NiSb<sub>2</sub> on top of AlAs(001) by ML-r2SCAN -> energy per unit interface area 1.0 J m-2
TaPt<sub>2</sub> on top of AlGaN<sub>2</sub>(000-1) by ML-r2SCAN -> energy per unit interface area 2.2 J m-2